CdZnGe2P4 (I-4) was studied in ML-DFT-r2SCAN, where its mn* parallel to the (001) plane equals 0.275 m_e.